Rough figures, taken from calculations and perturbed at random

{"compound": "alpha-Al2O3", "space_group": "R-3c", "system": "Hf–Zr defect pair (Hf_Al–Zr_Al)", "method": "approximate HSE06", "remark": "some electrons of Hf_Al–Zr_Al(-3) may be the host's own; some electrons of Hf_Al(-2) may be the host's own", "binding energy (positive if they attract) (Hf_Al(-2) + Zr_Al(-1) → Hf_Al–Zr_Al(-3)) [eV]": 1.55}
{"compound": "diamond cubic Si", "system": "Bi–Zn defect pair (Bi_Si–Zn_Si)", "method": "approximate HSE06", "binding energy (positive if they attract) (Bi_Si(+1) + Zn_Si(-2) → Bi_Si–Zn_Si(-1)) [eV]": 0.92}
{"compound": "rhombohedral LaAlO3", "space_group": "R-3c", "system": "N–vacancy defect pair (N_O–Vac_La)", "method": "approximate HSE06", "binding energy (positive if they attract) (Fermi level at mid-gap) [eV]": -0.58}
{"compound": "monoclinic ZrO2", "space_group": "P21/c", "system": "La on Zr's site next to interstitial H", "method": "approximate HSE06", "remark": "the host may rearrange around La_Zr–H_i(+2); the host may rearrange around La_Zr(+2)", "binding energy (positive if they attract) (Fermi level at the host's own trapped hole's level) [eV]": -0.01}
{"compound": "o-HfO2", "space_group": "Pca21", "system": "H–O defect pair (H_i–O_i)", "method": "approximate HSE06", "transition level above valence band (+2/+1) [eV]": 1.02}
{"compound": "low quartz (SiO2)", "system": "C–O defect pair (C_Si–O_i)", "method": "approximate HSE06", "remark": "the host may rearrange around C_Si–O_i(+2)", "transition level below conduction band (+2/+1) [eV]": 7.02}
{"compound": "HfZrO4", "space_group": "Pc", "system": "La–Si defect pair (La_Hf–Si_Hf), an ordered alloy", "method": "approximate HSE06", "remark": "La_Hf–Si_Hf(-1) can rearrange into a lower defect", "binding energy (positive if they attract) (La_Hf(-1) + Si_Hf(0) → La_Hf–Si_Hf(-1)) [eV]": 0.55}
{"compound": "wurtzite GaN", "space_group": "P63mc", "system": "C on N's site next to interstitial Ga", "method": "approximate HSE06", "binding energy (positive if they attract) (between neutral defects) [eV]": 3.6}
{"compound": "C", "space_group": "Fd-3m", "system": "As on C's site next to N on C's site", "method": "approximate HSE06", "transition level above valence band (+2/+1) [eV]": 2.27}
{"compound": "α-quartz GeO2", "system": "B interstitial migration, triply positive", "method": "approximate r2SCAN", "remark": "r2SCAN's barrier changed by +0.32 eV from the smaller supercell to the larger, so it may not be converged in the cell's size", "migration barrier (along [0 0 1]) [eV]": 1.26}
{"compound": "wurtzite AlN", "system": "Fe interstitial migration, net charge 0, unpaired electrons: 2", "method": "approximate r2SCAN", "remark": "2 of the search's elastic bands or relaxations gave no result, which could hide a lower path", "migration barrier (within the (0 0 1) plane) [eV]": 1.07}
{"compound": "β-SiC", "system": "B–B defect pair (B_Si–B_Si)", "method": "approximate HSE06", "binding energy (positive if they attract) (Fermi level at the valence band's top) [eV]": 0.76}
{"compound": "zinc-blende AlAs", "system": "S interstitial migration, net charge 0", "method": "approximate HSE06", "migration barrier (in all three dimensions) [eV]": 1.33}
{"compound": "BeO", "space_group": "P63mc", "system": "Fe migration by the interstitial mechanism, wurtzite, charge 0, unpaired electrons: 2", "method": "approximate r2SCAN", "migration barrier (within the (0 0 1) plane) [eV]": 0.48}
{"compound": "MgO", "space_group": "Fm-3m", "system": "Cl migration by the vacancy mechanism, rock-salt, on O's site, paired with a vacancy of O, charge +3", "method": "approximate r2SCAN", "migration barrier (in all three dimensions) [eV]": 2.24}
{"compound": "wurtzite ZnO", "system": "vacancy–H defect pair (Vac_Zn–H_i)", "method": "approximate HSE06", "transition level above valence band (+1/0) [eV]": -0.05}
{"compound": "cubic Y2O3", "space_group": "Ia-3", "system": "Ca–N defect pair (Ca_Y–N_O)", "method": "approximate HSE06", "transition level above valence band (+1/-1) [eV]": 2.28}
{"compound": "zinc-blende BN", "system": "F interstitial migration, singly negative", "method": "approximate r2SCAN", "remark": "r2SCAN's barrier changed by -0.42 eV from the smaller supercell to the larger, so it may not be converged in the cell's size", "migration barrier (in all three dimensions) [eV]": 1.34}
{"compound": "monoclinic Ga2O3", "system": "Li–Li defect pair (Li_Ga–Li_i)", "method": "approximate HSE06", "remark": "the host may rearrange around Li_Ga–Li_i(+2)", "transition level above valence band (+2/+1) [eV]": 0.67}
{"compound": "zinc-blende SiGe", "space_group": "F-43m", "system": "As on Si's site next to a vacancy of Ge, an ordered alloy", "method": "approximate HSE06", "remark": "As_Si–v_Ge(-2) can rearrange into a lower defect; v_Ge(-3) can rearrange into a lower defect", "binding energy (positive if they attract) (Fermi level at the conduction band's bottom) [eV]": 1.63}
{"compound": "A-La2O3", "system": "interstitial H atom (H_i)", "method": "approximate HSE06", "transition level above valence band (+1/-1) [eV]": 3.24}
{"compound": "β-Si3N4", "space_group": "P63/m", "system": "Al–Al defect pair (Al_Si–Al_Si)", "method": "approximate HSE06", "binding energy (positive if they attract) (between neutral defects) [eV]": 0.45}